Estimates for ideal, clean interfaces

ML-r2SCAN+rVV10 run on Ba (110)/FeB-type TiSi (110) interface (remark: this method has passed no lab check, and failed one on pairs that react) finished: separation work = 1.64 J/m2
ML-r2SCAN+rVV10 run on SrS (100) covered by CuS2 (100) (remark: this method failed a lab check: work of separation) finished: ideal work of separation (W_sep) = 0.59 J/m2
ML-r2SCAN+rVV10 run on CaF2 (111) covered by NbP (001) (remark: this method failed a lab check: work of separation) finished: ideal work of separation (W_sep) = 0.96 J/m2
ML-r2SCAN+rVV10 run on LaCu2 (10-11) covered by Cu3Au (100) finished: ideal work of separation (W_sep) = 2.76 J/m2
ML-r2SCAN+rVV10 run on Al (001)/FeSi-type RhSi (110) interface (remark: this method has passed no lab check, and failed one on pairs that react) finished: separation work = 2.27 J/m2
ML-r2SCAN+rVV10 run on MgB2 (10-11) covered by Au (100) finished: ideal work of separation (W_sep) = 2.43 J/m2
ML-r2SCAN+rVV10 run on Ca (111)/wolframite-type ZnWO4 (010) interface (remark: this method failed a lab check: a work of adhesion's change between two substrates) finished: separation work = 1.88 J/m2
ML-r2SCAN+rVV10 run on Hf (0001)/Ti-ended 211 MAX-type Ti2SnC (0001) interface (remark: this method has passed no lab check, and failed one on pairs that react) finished: separation work = 4.02 J/m2
ML-r2SCAN+rVV10 run on Bi2TeO6 (010) covered by BaSnF6 (10-10) finished: ideal work of separation (W_sep) = 0.77 J/m2
ML-r2SCAN+rVV10 run on Pb (001)/rock salt-type ZrC (001) interface (remark: this method has passed no lab check, and failed one on pairs that react) finished: separation work = 1.02 J/m2
ML-r2SCAN+rVV10 run on TbMg (100) covered by CoSn2 (100) finished: ideal work of separation (W_sep) = 2.63 J/m2
ML-r2SCAN+rVV10 run on I4/mmm Mn2Au(110) on P63mc MoN(10-10) finished: ideal work of separation (W_sep) = 2.87 J/m2
ML-r2SCAN+rVV10 run on Cmcm SrSn(010) on Fm-3m Rh2P(111) finished: ideal work of separation (W_sep) = 1.59 J/m2
ML-r2SCAN+rVV10 run on Nb2C (100) covered by Ta2Te3 (20-1) finished: ideal work of separation (W_sep) = 1.68 J/m2
ML-r2SCAN+rVV10 run on Li2S (111) covered by NbP (001) (remark: this method failed a lab check: work of separation) finished: ideal work of separation (W_sep) = 1.45 J/m2
ML-r2SCAN+rVV10 run on SrPd2 (111) covered by NbTe4 (111) finished: ideal work of separation (W_sep) = 1.94 J/m2